Approximate values from a learned model for materials that may not exist:

Calculations on InMoPt₈RhSc (C2/m) with ML-r2SCAN meta-GGA yield a Drude plasma energy ħΩ_p of 3.1 eV.
With ML-r2SCAN meta-GGA, we obtain for Te8Pt4Au (Cmmm) a Drude plasma energy ħΩ_p of 3.1 eV.
Calculations on Ba3La2In3Ga4Ir2 (Cmcm) with ML-r2SCAN meta-GGA yield a Drude plasma energy ħΩ_p of 2.1 eV.
Calculations on SrIn3 (Pm-3m) with ML-r2SCAN meta-GGA yield a Drude plasma energy ħΩ_p of 6.5 eV.
Calculations on GaNi₈Pd₃Ta₈ (P6̄m2) with ML-r2SCAN meta-GGA yield a Drude plasma energy ħΩ_p of 2.7 eV.
With ML-r2SCAN meta-GGA, we obtain for Ca4MnBe3FePt3 (P-1) a Drude plasma energy ħΩ_p of 2.3 eV.
Calculations on As₃BiSb₂Y₆ (R3m) with ML-r²SCAN+rVV10 yield a Drude plasma energy ħΩ_p of 1.9 eV.
With ML-r²SCAN, from the Fermi surface, we obtain for Ir₃Nb₃Ni₄V₂ (P6̄m2) a direction-averaged plasma frequency of 2.9 eV.
With ML-r2SCAN meta-GGA, we obtain for Sr2NbPtN (Immm) a Drude plasma energy ħΩ_p of 3.6 eV.
Calculations on VZn2Ga15Au3 (P4/mmm) with ML-r2SCAN meta-GGA yield a Drude plasma energy ħΩ_p of 4.7 eV.
Calculations on La3RhPd2Sn3 (P-62m) with ML-r2SCAN meta-GGA yield a Drude plasma energy ħΩ_p of 2.5 eV.
With ML-r²SCAN+rVV10, we obtain for Cl₃RbSc (P6₃/mmc) a Drude plasma energy ħΩ_p of 1.8 eV.
Calculations on C₃HfNb₂ (P3̄m1) with ML-r2SCAN meta-GGA yield a Drude plasma energy ħΩ_p of 5.6 eV.
With ML-r2SCAN meta-GGA, we obtain for AgGa₂PtZr₄ (P1̄) a Drude plasma energy ħΩ_p of 2.7 eV.
Calculations on GeMgNiPd (F4̄3m) with ML-r2SCAN meta-GGA yield a Drude plasma energy ħΩ_p of 6.8 eV.
With ML-r2SCAN meta-GGA, we obtain for MoTa₃W (P1) a Drude plasma energy ħΩ_p of 5.8 eV.
With ML-r2SCAN meta-GGA, we obtain for PrCu2GeSi (I4mm) a Drude plasma energy ħΩ_p of 5.1 eV.
Calculations on Sm2Co2SiC (Immm) with ML-r2SCAN meta-GGA yield a Drude plasma energy ħΩ_p of 2.2 eV.
With ML-r2SCAN meta-GGA, we obtain for Sc3ZnO (P63/m) a Drude plasma energy ħΩ_p of 1.9 eV.
Calculations on Bi₃Dy₅ (P6/mmm) with ML-r²SCAN+rVV10 yield a Drude plasma energy ħΩ_p of 2.6 eV.
Calculations on Ba₇In₇Rh₁₅Ta (P4/nmm) with ML-r2SCAN meta-GGA yield a Drude plasma energy ħΩ_p of 2.5 eV.
Calculations on ordered CaGeAs₀.₅P₀.₅Au₂ (P3m1) with ML-r2SCAN meta-GGA yield a Drude plasma energy ħΩ_p of 3.6 eV.
With ML-r2SCAN meta-GGA, we obtain for Lu2NiPt (Pmmm) a Drude plasma energy ħΩ_p of 5.5 eV.
With ML-r2SCAN meta-GGA, we obtain for ordered Hf₀.₅Zr₄.₅In (P4/mmm) a Drude plasma energy ħΩ_p of 2.8 eV.